Estimates for ideal, clean interfaces

Within ML-r2SCAN+rVV10, lithium chloride (100) grown on indium niobate (110) is found to have a work per unit area to separate the interface into two free surfaces of 0.45 J m-2. Within ML-r2SCAN+rVV10, NbIr$_3$(100) grown on dititanium carbide (100) is found to have a work per unit area to separate the interface into two free surfaces of 4.85 J m-2.